These calculated values have been blurred a little, so none is exact.

The highest TS energy among impurity hops that approximate r2SCAN assigns to migration of the Ru_Ti–V_Ti pair in TiC (titanium(IV) carbide) (Fm-3m, #225, rock-salt) (remark: The search reached its limit of time before it had tried every likely hop, so a lower path is likelier than usual; The C atoms round a vacancy of Ti can bond to each other in many ways, of which a search meets only some) is about 5.1 eV.
For the aluminum–oxygen complex (Al_La–O_i) in A-lanthanum sesquioxide, we find the approximate HSE06 pair binding energy for neutral pair from neutral constituents (positive means attraction) to be 0.0 eV.
As for a Σ5(210) grain boundary in copper with carbon atoms occupying interstices 1 and 2 in a 2-fold supercell, the energy of segregation per defect with approximate r²SCAN (VASP, on a learned potential's structure, mesh ang: 24) comes out at -1.16 eV.
Modelling ML WSi2N4 contacted by Nb (110) (remark: this method failed a lab check: a barrier's change between two contacts, against spectra) with approximate r²SCAN+rVV10 with HSE06 band edges, one finds that the barrier height Φ_Bn is 0.84 eV.
Here the metastable charge-state transition level (-/2-) under the CBM for the niobium–vacancy complex (Nb_Ti–V_Ti) in anatase titanium(IV) oxide is given by approximate HSE06 as 1.08 eV.
In the case of Al in place of Ge or Si at the interface of Ge on Si(111) (1.95×10¹⁴ per cm²), the partitioning energy (bulk Ge minus bulk Si) from approximate r2SCAN is -0.67 eV.
For a system consisting of indium hopping between interstitial positions in SiC (carborundum) (F-43m, #216, 3C, 3+ charge state), the approximate r2SCAN migration barrier for 3D diffusion is 3.82 eV.
With the approximate HSE06 + SOC functional, the valence band lineup (first layer measured from the second layer) for the Sn0.09375Ge0.90625/ZnS0.5Se0.4375Te0.0625 heterojunction, pseudomorphic on GaAs(110) works out to 1.8 eV.
With approximate r2SCAN, the migration barrier for 3D diffusion for magnesium hopping between interstitial positions in AlAs (aluminium arsenide) (F-43m, #216, zinc-blende, 2+ charge state) is about 1.34 eV.
The approximate r²SCAN+rVV10 with HSE06 band edges data give the conduction band lineup (top layer measured from the bottom layer) for MoS2 on HfSe2 as 0.29 eV.
For chromium hopping between interstitial positions in TiO2 (titanium(IV) oxide) (I41/amd, #141, anatase, 3+ charge state, unpaired electrons: 3), approximate r2SCAN gives the migration barrier for 3D diffusion as 1.1 eV.
This section concerns W on Hf's site next to a vacancy of Zr in HfZrO4 (Pc, an ordered alloy) (remark: a level of W_Hf–v_Zr may be missing), whose charge-state transition level (0/2-) under the CBM in approximate HSE06 is about 4.33 eV.
According to approximate r2SCAN, the charge-state transition level (-/2-) referenced to the VBM for the fluorine–vacancy complex (F_O–V_O) in monoclinic zirconium(IV) oxide (remark: at or just beyond a band edge in HSE06) equals 4.70 eV.
Property: energy of an interstitial in bulk GaAs relative to the main interface site; system: Cl_i at the AlAs/GaAs(001) heterointerface (incorporated dose: 1.56x10^14 at/cm2); approximate HSE06 value: 0.42 eV.
For Sc on Mg's site next to a vacancy of O in MgO (Fm-3m), the pair binding energy for (Sc_Mg-V_O)^{+} from Sc_Mg^{+} + V_O^{0} (positive means attraction) at the approximate r2SCAN level of theory is about -0.21 eV.
The metastable charge-state transition level (+/0) under the CBM that approximate HSE06 assigns to the carbon–titanium complex (C_O–Ti_Zr) in m-zirconium(IV) oxide is about 1.84 eV.
With the approximate r2SCAN functional, the charge-state transition level (0/2-) referenced to the VBM for the barium–strontium complex (Ba_Hf–Sr_Hf) in monoclinic hafnium(IV) oxide (remark: the host may rearrange around Ba_Hf–Sr_Hf(0)) works out to 0.6 eV.
